Approximate values: calculated results with some random noise added.

The approximate r2SCAN number for the E_rel (Si site, Si0.75Ge0.25 atomic layer 2, main interface site = 0) of Al incorporated on Ge or Si sites at the boundary between the Si0.75Ge0.25 layer and the underlying Si(110) (2D concentration of 1.19×10¹⁴ atoms per cm²) (remark: the alloy is an ordered stand-in) is -0.04 eV.
Checked the approximate HSE06 + SOC segregation energy relative to the bulk for substitutional Sn on Si site 22, coordinated by 8 Ti and 2 Si, on the film side of the interface between Si and amorphous Ti0.50Si0.50 (wide sample 4) and got about 0.5 eV.
Applied to Be in place of Al or Ga at the interface of AlN on GaN(0001) (2.85×10¹⁴ per cm²), approximate r2SCAN gives the segregation energy from bulk AlN as -0.46 eV.
Within approximate r2SCAN, the unrelaxed W_sep for crystalline VN/amorphous ZrO2 (remark: a learned potential made the glass) comes to about 1.53 J/m².
As for Tl_Ge or Tl_Si at the Ge/Si0.25Ge0.75(001) heterointerface (2D concentration of 0.79×10¹⁴ atoms per cm²) (remark: the alloy is an ordered stand-in), the segregation energy from bulk Si0.25Ge0.75 with approximate r2SCAN comes out at about -0.18 eV.
The approximate r2SCAN+rVV10 with HSE06 band edges data give the VBM of MgPSe3 relative to WTeS for WTeS on MgPSe3 (remark: this method failed a lab check: barrier for holes) as -0.1 eV.
Within the approximate HSE06 approximation, the E(-/2-) - E_VBM for a silicon vacancy (VSi) in zinc blende SiGe (alloy with ordered site occupancy) takes the value 0.63 eV.
The approximate HSE06 E(-/2-) - E_VBM for a gallium vacancy neighboring a substitutional phosphorus impurity at the nitrogen site (VGa–PN) in wurtzite GaN (P6_3mc) (remark: P_N–v_Ga can rearrange into a lower defect) is 2.10 eV.
Next is a substitutional yttrium impurity at the zirconium site neighboring a substitutional yttrium impurity at the zirconium site (YZr–YZr) in monoclinic ZrO2 (P2_1/c) (remark: the host may rearrange around Y_Zr–Y_Zr(+2); the host may rearrange around Y_Zr–Y_Zr(+1)), where approximate HSE06 puts the E(2+/+) - E_VBM at about 0.34 eV.
